Calculated results with some random noise added

Formula & Space group & System & Functional & Remark & Result \\
\hline
α-aluminum oxide & - & nearest-neighbor Zn$_{\mathrm{Al}}$–F$_{\mathrm{O}}$ pair & approximate HSE06 hybrid DFT & - & E$_b$ for Fermi energy at the conduction band edge (energy released on pairing) 0.75 eV \\
4H-silicon carbide & - & nearest-neighbor Va$_{\mathrm{C}}$–N$_{\mathrm{C}}$ pair & approximate HSE06 hybrid DFT & - & (0/-1) charge transition level below the CBM 0.8 eV \\
monoclinic HfO2 & P21/c & Ca on Hf's site next to In on Hf's site & approximate HSE06 hybrid DFT & the host may rearrange around Ca_Hf–In_Hf(0); the host may rearrange around Ca_Hf–In_Hf(-1) & (0/-1) charge transition level above the VBM 0.35 eV \\